Machine-learning estimates, not calculations

With ML-r²SCAN+rVV10, we obtain for P63/mmc Tm(0001) on Pm-3m RuAl(111) a work of separation of 4.55 J/m².
With ML-r²SCAN+rVV10, we obtain for the tetragonal Nb3Si(100)/rhombohedral BaGeF6(10-10) interface (remark: this method failed a lab check: work of separation) a work of separation of 1.18 J/m².
Calculations on the rhombohedral Y2C(0001)/tetragonal PbF4(001) interface with ML-r²SCAN+rVV10 (remark: this method failed a lab check: work of separation) yield a work of separation of 9.39 J/m².
With ML-r²SCAN+rVV10, we obtain for the corundum-structured In2O3(0001)/V(110) interface (remark: this method failed a lab check: a work of adhesion's change between two substrates) a work of separation of 4.58 J/m².